Predictions of a model fitted to DFT for real and hypothetical materials (not calculations):

crystal; symmetry; theory; result
SmTlIn4Te9Se3; R-3m; ML-HSE; ε∞ 11.8
CaCrSn(PO4)3; P2/c; ML-r2SCAN+U and HSE06; ε∞ 2.85
ordered Ge₀.₉Si₀.₁; I4̄m2; ML-r²SCAN; ion-clamped dielectric constant (r²SCAN) 15.8
Ca₂Nb₄O₁₁; P2₁; ML-HSE06, on the structure from r2SCAN+U; ε∞ (HSE06) 6.10
Hg₂ScCr₃S₈; R3̄m; ML-HSE; ε∞ 8.1
Ba₂MgH₆; R3̄m; ML-r²SCAN; ion-clamped dielectric constant (r²SCAN) 4.22
TlLaSe₂; R3̄m; ML-r²SCAN; ion-clamped dielectric constant (r²SCAN) 7.10
Ba24AlV7O40; I-4m2; ML-HSE; ε∞ 3.82
CsHgVCl₆; C2; ML-r2SCAN+U+rVV10 and PBEsol+U; ε∞ 3.35
Hg2GaTe3Br; I4/m; ML-r²SCAN; ion-clamped dielectric constant (r²SCAN) 8.2
CsGaTe₂; I4/mcm; ML-r²SCAN; ion-clamped dielectric constant (r²SCAN) 6.04
Zn₂Pd₂W₃MoSe₁₆; Cmm2; ML-r²SCAN; ion-clamped dielectric constant (r²SCAN) 7.21
RbScHInP2O9; P-1; ML-r²SCAN; ε∞ 2.81
GaPO₂S₂; P1; ML-HSE; ε∞ 3.63
K₃GaO₃; C2/m; ML-HSE; ε∞ 2.65
Tl₂CeYS₄; P2/m; ML-r2SCAN and r2SCAN+rVV10; ε∞ 6.29
MnFe₃Te₄; Cm; ML-HSE; ε∞ 7.94
K₁₄Mg₂Ge₇Mo₈O₄₇; P3̄; ML-HSE; ε∞ 3.01
K2AcYBeF10; Pc; ML-r²SCAN; ε∞ 2.16
YAg₃Te₃; R3̄; ML-HSE; ε∞ 9.3
Tl₂SiO₃; P1̄; ML-r2SCAN and r2SCAN+rVV10; ε∞ 4.56
LaInW₂O₈; C2/m; ML-HSE; ε∞ 4.07
FrLaF4; Pnma; ML-r²SCAN; ε∞ 2.54
InGa38NiN40; Cm; ML-r2SCANh; ε∞ 5.68
Fr₄SCl₂; I4₁/amd; ML-r²SCAN; ion-clamped dielectric constant (r²SCAN) 2.90
Ca₂CoRuO₆; P2₁/c; ML-HSE06, on the structure from r2SCAN+U; ε∞ 6.81
(NH₃)₂·H₂O; P2₁/c; ML-r²SCAN; ε∞ 2.32
Mg₆Sn₂Si; Immm; ML-HSE; ε∞ 14.1
BaRaLa₄O₈; Pca2₁; ML-HSE; ε∞ 3.86
KNaBCO4; Cmce; ML-HSE; ε∞ 2.31
CoGeF6; R-3; ML-HSE; ε∞ 2.20
K2SrP2O7; P21/c; ML-HSE; ε∞ 2.36